# Neural-network predictions for known or invented materials (not simulated directly)

compound  symmetry  functional  remark  minimum phonon thermal conductivity [W/(m K)]
La₂Sc₇Fe₁₄NiSn₇  P31m  ML-r2SCAN meta-GGA  probably metallic, and in good metals electrons carry most of the heat  0.815
Sc2HfPdO6  R3  ML-r2SCAN+U  -  1.37
C12H8MoN2O4Zn  P21/m  ML-r2SCAN meta-GGA  -  0.85
Sr2LaCo  Cmcm  ML-r2SCAN meta-GGA  probably metallic, and in good metals electrons carry most of the heat  0.295